the trigonal SrMg2N2 (0001)/cubic Ge (110) interface, coincidence cell 3 was studied in ML-r2SCAN+rVV10 with HSE06 band edges, where its valence band offset of the film with respect to the substrate equals -0.84 eV.

the monoclinic InTaO4 (110)/orthorhombic GeSe (100) interface was studied in ML-r2SCAN+rVV10 with HSE06 band edges, where its valence band offset of the film with respect to the substrate equals -3.24 eV.